Estimates for ideal, clean interfaces

formula & functional & remark & work of separation [J/m²] \\
\hline
Ce(111)/TiAl-terminated Ti$_3$AlC(111) (antiperovskite type) interface & ML-r²SCAN+rVV10 & this method has passed no lab check, and failed one on pairs that react & 2.83 \\
LaSF(101) (P4/nmm) on a Sr$_3$Sn$_2$O$_7$(100) (Cmcm) substrate & ML-r²SCAN+rVV10 & - & 0.83 \\